All values below are estimates from a machine-learned model of what the named method would give, not calculations or measurements. Some random noise has been added.

With ML-r²SCAN+rVV10, the work of separation for Ag(111) on OsB2(210) with O at 1.00 monolayer coverage between them (remark: this method has passed no lab check, and failed one on pairs that react) is 1.0 J m-2.
The predicted separation energy per unit area (after relaxation, impurity kept on the side that minimizes the energy) for the Al(001)/β-gallia-structured Ga2O3(010) interface with an amount of Si equivalent to 0.58 ML (remark: this method failed a lab check: a work of adhesion's change between two substrates), using ML-r²SCAN+rVV10, is about 1.6 J m-2.
If you need the interstitial detachment energy (cost of moving the added interstitial far from the cluster, all species neutral) for the complex formed when an extra Ti atom between lattice sites joins a monovacancy with two Te substituted in its first shell in diamond-cubic Ge (No. 227), ML-HSE06 gives about 2.3 eV.
The ML-r2SCAN segregation energy (negative when the best interface site is more stable than a site inside the semiconductor) for the Mg_Ge substitutional defect at the buried interface of HfN (rock salt)-covered Ge(110) (remark: an idealized interface) is -0.4 eV.
Applied to a single Sn atom replacing Si located at the Si(110)/NbB2 boundary (remark: an idealized interface), ML-r2SCAN gives the segregation energy per dopant atom as about -1.1 eV.
When Ni on Zr's site next to S on O's site in monoclinic ZrO2 (P21/c) is treated with ML-HSE06, the binding energy (positive if they attract) (between neutral defects) is about 2.09 eV.
System: Al on a host lattice site at the interface between amorphous Nb2O5 and Si(001) (remark: an idealized interface; a learned potential made the glass); functional: ML-r2SCAN; interface segregation energy (referenced to the dopant inside the semiconductor, negative if the best interface site attracts it): about -1.4 eV.
Applied to a complex of Br on the As site and P on the As site in gallium arsenide (GaAs), ML-HSE06 gives the pair binding energy for neutral defects (positive means attraction) as 0.4 eV.
Modelling the silver-fluorine pair (AgGe–FGe) in α-germanium with ML-HSE06, one finds that the complex binding energy (neutral pair from neutral constituents, energy cost of separating the pair) is 2.0 eV.
For F replacing O adjacent to Hf in an interstitial position (F$_\text{O}$–Hf$_\text{i}$) in anatase (TiO$_{2}$), we find the ML-HSE06 pair binding energy for neutral defects (positive means attraction) to be about -0.5 eV.
